Provenance: each value below was estimated by a machine-learned model emulating the named method, and none was calculated or measured. Some random noise has been added.

Next is the Ru_i defect at the interface of Si(111) with an overlayer of Ir2Si (remark: an idealized interface), where ML-predicted DFT (r2SCAN) puts the interface segregation energy (lowest-energy interface site minus semiconductor bulk site) at about -2.5 eV.
Next is Pb(001) bonded to Ti2N(111) (anti-rutile type) with 1.4e15 atoms/cm² of magnesium in between (remark: not checked against measurements), where ML-predicted DFT (r2SCAN) puts the relaxed separation work at 1.1 J/m2.
The binding energy (positive if they attract) (between neutral defects) that ML-predicted hybrid DFT (HSE06) assigns to Y_Ge–O_Ge in diamond-cubic Ge is about 3.06 eV.
The ML-predicted hybrid DFT (HSE06) prediction for the pair binding energy (energy released on pairing) for neutral defects of a pair made of Re on a lattice site and Na in an interstitial position in α-germanium is 1.4 eV.
For a system consisting of the Sb_Zn-Bi_Zn complex in OZn, the ML-predicted hybrid DFT (HSE06) pair binding energy (neutral pair from neutral constituents, positive means attraction) is about 0.7 eV.
Note that the ML-predicted hybrid DFT (HSE06) binding energy (positive if they attract) (between neutral defects) for Cr on Si's site next to Sr on Si's site in zinc-blende SiGe (F-43m, an ordered alloy) is about 0.7 eV.
The ML-predicted hybrid DFT (HSE06) result for the binding energy (positive = bound) for neutral defects of C on O's site next to interstitial Hf in monoclinic HfO2 (P21/c) is about 5.55 eV.
Question: For Be on Si's site next to Sn on Si's site in zinc-blende SiGe (F-43m, an ordered alloy), what is the binding energy (positive if they attract) (between neutral defects) in ML-predicted hybrid DFT (HSE06)? Answer: about 0.1 eV.
The work of separation (relaxed separated slabs minus the joined interface, per unit area, with the impurity on its preferred side) for W(110) in contact with La2SiO5(-101) (X1 oxyorthosilicate type) across an interface containing phosphorus at an areal density of 3.5 nm^-2 (remark: this method failed a lab check: a work of adhesion's change between two substrates), according to ML-predicted r²SCAN+rVV10, is 0.7 J/m2.
ML-predicted DFT (r2SCAN) predicts the dopant segregation energy for the Pt3Si/SiGe(100) interface with one bismuth atom in place of a host Si atom (remark: an idealized interface) to be -0.95 eV.
ML-predicted DFT (r2SCAN) segregation energy (minimum dopant energy over interface sites minus its energy within the semiconductor) for an extra ruthenium atom between lattice sites at the interface of Ge(111) with an overlayer of Sn (remark: an idealized interface): -1.9 eV.
At the ML-predicted hybrid DFT (HSE06) level, the binding energy (positive if they attract) (between neutral defects) for a vacancy of Ga next to Ge on Ga's site in zinc-blende GaP (F-43m) is 2.1 eV.
If you need the binding energy of the complex for neutral defects (positive = bound) for Ba on W's site next to F on Se's site in 2H-WSe2 (P63/mmc), ML-predicted hybrid DFT (HSE06) gives about 2.98 eV.
